ML-r2SCAN meta-GGA predicts that an AuInGa(001) slab (P4/nmm) has a work function of 4.30 eV.